Properties predicted by machine learning for possibly hypothetical materials:

Q: What does ML-r²SCAN+rVV10 give for Ba6AsS4 (Cmcm)?
A: The cohesive energy is 4.70 eV/atom.

Task: estimate the ML-r²SCAN result for tetragonal La2Co4IrGe3 (P-4m2, tetragonal).
Answer: cohesive energy 5.01 eV/atom

Q: What does ML-r²SCAN give for AuSe4S2Br2 (P-1)?
A: The cohesive energy is 2.51 eV/atom.

Task: estimate the ML-r²SCAN+rVV10 result for tetragonal Rb3Ni2Cl7 (I4/mmm, tetragonal).
Answer: cohesive energy 3.44 eV/atom

Task: estimate the ML-r²SCAN result for Zn27PoS26 (P3m1).
Answer: cohesive energy 3.14 eV/atom

Q: What does ML-r²SCAN give for hexagonal YMn6Ga2Si4 (P6/mmm, hexagonal)?
A: The cohesive energy is 4.04 eV/atom.

Task: estimate the ML-r²SCAN result for monoclinic TiSi2N4 (Pm, monoclinic).
Answer: cohesive energy 6.04 eV/atom

Q: What does ML-r²SCAN give for LiInON (P4/nmm)?
A: The cohesive energy is 3.78 eV/atom.

Q: What does ML-r²SCAN give for tetragonal ZrPd3Ir4 (P4/mmm, tetragonal)?
A: The cohesive energy is 6.11 eV/atom.

Q: What does ML-r²SCAN give for orthorhombic Sc2Ta8Nb10Fe3Ir (Pmmn, orthorhombic)?
A: The cohesive energy is 6.73 eV/atom.

Task: estimate the ML-r²SCAN result for Cd3B7O13Cl (F-43c).
Answer: cohesive energy 5.81 eV/atom

Q: What does ML-r²SCAN give for Mg3PdIn2 (P4/mmm)?
A: The cohesive energy is 2.66 eV/atom.

Task: estimate the ML-r²SCAN result for cubic Sc2AuZn (Fm-3m, cubic).
Answer: cohesive energy 3.88 eV/atom

Task: estimate the ML-r²SCAN result for rhombohedral Hf2Ga3Rh (R-3m, rhombohedral).
Answer: cohesive energy 5.09 eV/atom

Task: estimate the ML-r²SCAN+rVV10 result for tetragonal RbSr4P3O (I4/mcm, tetragonal).
Answer: cohesive energy 3.97 eV/atom

Q: What does ML-r²SCAN give for orthorhombic Sc3ZnS (Imma, orthorhombic)?
A: The cohesive energy is 4.30 eV/atom.

Q: What does ML-r²SCAN give for RhPtAuIn (F-43m)?
A: The cohesive energy is 4.50 eV/atom.

Q: What does ML-r²SCAN give for Gd2Ti3Cr4C2N6 (P4/mmm)?
A: The cohesive energy is 5.92 eV/atom.

Q: What does ML-r²SCAN give for orthorhombic Y2Ti2Zn7Ga2Pt5 (Amm2, orthorhombic)?
A: The cohesive energy is 4.23 eV/atom.

Q: What does ML-r²SCAN+rVV10 give for tetragonal Pt5SnSi (P4/mmm, tetragonal)?
A: The cohesive energy is 6.11 eV/atom.

Task: estimate the ML-r²SCAN result for monoclinic Ca4Pr3Rh2O12 (P2/m, monoclinic).
Answer: cohesive energy 5.87 eV/atom

Q: What does ML-r²SCAN give for tetragonal ordered Ba0.25Sr0.75Al3Pt5 (I-4m2, tetragonal)?
A: The cohesive energy is 5.58 eV/atom.

Task: estimate the ML-r²SCAN+rVV10 result for C12H11CdN9O3 (C2).
Answer: cohesive energy 4.87 eV/atom

Q: What does ML-r²SCAN+rVV10 give for tetragonal Na2InBr5 (I4mm, tetragonal)?
A: The cohesive energy is 2.84 eV/atom.